Machine-learning estimates for possibly hypothetical materials (not simulated directly)

According to ML-r2SCAN+rVV10, Sr5Se4O (space group I4/mcm) has an elastic stiffness C66 of 44 GPa.

According to ML-r2SCAN+rVV10, Ba3OS2 (space group Pnma) has a vibrational free energy at 50 K of 27 meV per atom.